Learned estimates of DFT results for materials that may not exist (not calculations).

With ML-r²SCAN, we obtain for the (01-12) surface of RbZnP3O9 (R32) an IP of 7.31 eV. With ML-r²SCAN, we obtain for the (10-13) surface of Ti2Fe3Ga (P63/mmc) an E_surf of 2.38 J m⁻². With ML-r2SCAN+U, we obtain for the Mg–Co exchange defect in MgCoCr4O8 (F-43m) (charge: 0) a swap energy ΔE_swap for two nearby atoms of 0.18 eV. With ML-r²SCAN, we obtain for Ba3Ga2CGe (C2/m) a predicted E_g of 0.00 eV. Calculations on a-La14.7In9Nb8.6Mg5.3O62.4 with ML-r2SCAN+rVV10 (remark: a learned potential made the glass) yield a Young's modulus of 90 GPa. With ML-r2SCAN+rVV10 with HSE06 band edges, we obtain for the CuAu(101)/TiO2-terminated strontium titanate (001) interface a Φ_Bn of 0.42 eV. With ML-r²SCAN, we obtain for NbPd5Al2 (I4/mmm) a Drude plasma energy ħΩ_p of 3.46 eV. Calculations on Hf15AsO32 (P1) with ML-r²SCAN yield a B_0 of 205 GPa.